| compound | space group | method | sound velocity v$_{T}$ (shear mode) [km s⁻¹] |
|---|---|---|---|
| scandium tantalate (ScTaO$_{4}$) | Cmcm | ML-DFT-r2SCAN | 3.02 |